# Estimates from a network trained on simulations for possibly hypothetical materials (not simulated directly)

crystal  functional  remark  work per unit area to separate the interface into two free surfaces [J m-2]
P-3m1 SnS2(0001) on a Pnma LaYO3(100) substrate  ML-r²SCAN+rVV10  this method failed a lab check  0.39
Cmc21 BaZnF4(010) on a Pm-3m SrTiO3(110) substrate, fit 2  ML-r²SCAN+rVV10  this method failed a lab check  0.83
C2/m TaTe2(20-1) on a P63/mmc Mg(0001) substrate  ML-r²SCAN+rVV10  this method failed a lab check  0.75
P63/mmc Zr2N2S(0001) on an Im-3m Nb(100) substrate  ML-r²SCAN+rVV10  this method failed a lab check  3.06
Pm-3m NbRh3(110) on a Fm-3m ZrO2(110) substrate  ML-r²SCAN+rVV10  this method failed a lab check  2.81
Pm-3m ScPt(110) on a P2/c ScTaO4(110) substrate  ML-r²SCAN+rVV10  this method failed a lab check  1.71
I4/mcm CoSn2(101) on a Pm-3m Sr3BiN(110) substrate, fit 2  ML-r²SCAN+rVV10  this method failed a lab check  0.89
P63/mmc NiSb(10-10) on a P4/nmm SrHCl(001) substrate  ML-r²SCAN+rVV10  this method failed a lab check  0.24
Fm-3m HfN(100) on a Pn-3m SiC2N4(111) substrate  ML-r²SCAN+rVV10  this method failed a lab check  1.66
Fm-3m CsF(110) on a Fd-3m Mg2GeO4(110) substrate  ML-r²SCAN+rVV10  this method failed a lab check  1.15
Cmce Bi2TeO6(010) on a Pm-3m YAg(111) substrate  ML-r²SCAN+rVV10  this method failed a lab check  4.59
Pm-3m RbGeI3(110) on a Pm-3m PbTiO3(100) substrate  ML-r²SCAN+rVV10  this method failed a lab check  0.28